Estimated by a model fitted to DFT

| formula | functional | remark | work of separation [J/m²] |
|---|---|---|---|
| barium trisulfide (100) on indium phosphide (110) | estimated r²SCAN+rVV10 | - | 0.64 |
| tantalum monoboride (010) on aluminum (111) | estimated r²SCAN+rVV10 | - | 3.98 |
| zirconium dihydride (101) on magnesium silicon arsenide (001) | estimated r²SCAN+rVV10 | this method failed a lab check: work of separation | 1.78 |
| manganese phosphorus trisulfide (001) on magnesium chloride (0001) | estimated r²SCAN+rVV10 | - | 0.22 |
| P63/mmc Zr3Al3C5(0001) on P-3m1 Ta2C(01-11) | estimated r²SCAN+rVV10 | - | 2.9 |
| Nb3B4 (001) on palladium monogermanide (101) | estimated r²SCAN+rVV10 | - | 3.62 |
| Pt3Ge2 (001) on aluminum (111) | estimated r²SCAN+rVV10 | - | 2.23 |
| tantalum nitride (10-10) (P-6m2) on CuAu3 (100) | estimated r²SCAN+rVV10 | - | 1.82 |